Os2HfGeO8 (P3m1, no. 156); ML-DFT (r2SCAN); static dielectric constant ε0: 23
manganese (P6_3/mmc, no. 194), dilute nitrogen on a lattice site (NMn); ML-r2SCAN+rVV10; solution energy referenced to the solute's elemental chemical potential: 1.0 eV
ZrIrAl5 (I4/m); ML-DFT (r2SCAN); formation energy per atom: -0.6 eV atom⁻¹
amorphous SiO2/HfO2 gate stack with 75% Tb–25% Pr oxide dipole layer; ML-DFT (r2SCAN) (remark: a learned potential made the glass; this method failed a lab check; the HfO2 is largely crystalline); shift in threshold voltage: -0.47 V
Al2Pd2Ca (P2_12_12, no. 18); ML-DFT (r2SCAN); shear modulus: 29 GPa
amorphous SiO2/HfO2 gate stack with 50% Ba–50% W oxide dipole layer; ML-DFT (r2SCAN) (remark: a learned potential made the glass; this method failed a lab check; the HfO2 is largely crystalline); shift in threshold voltage: -0.82 V
hexagonal Tb(10-10)/cubic NaCl(100) interface; ML-r2SCAN+rVV10 (remark: this method failed a lab check); ideal work of separation: 0.4 J/m^2
a-W0.58N0.42; ML-DFT (r2SCAN) (remark: a learned potential made the glass; the modulus is about 15% above a fully relaxed glass's); Young's modulus E: 230 GPa
TaSb on amorphous Al2O3; ML-DFT (r2SCAN) (remark: a learned potential made the glass; this method failed a lab check); gate electrode EWF: 4.7 eV
WB on a Ga2AsSb(001) substrate; ML-DFT (r2SCAN); interface energy: 1.8 J/m^2
Mg3GePIr3Pt14 (Immm); ML-DFT (r2SCAN); ωp: 3.3 eV
ZnLi2GeS4 (Pc, no. 7); ML-r2SCAN+rVV10; static dielectric constant ε0: 7
Zn2Cu2Li (I4/mmm, no. 139); ML-DFT (r2SCAN); ωp: 8.2 eV
NaGaSiO4 (Pna21); ML-DFT (r2SCAN); static dielectric constant ε0: 5.4
NiGeS3 (C2/m, no. 12), interstitial germanium (Ge_i); ML-hybrid DFT (HSE06) (remark: further charges may be stable); E(+1/0) - E_VBM: 1.5 eV
a-As0.42S0.34Se0.24; ML-r2SCAN+rVV10 (remark: a learned potential made the glass); energy of formation: 0.0 eV atom⁻¹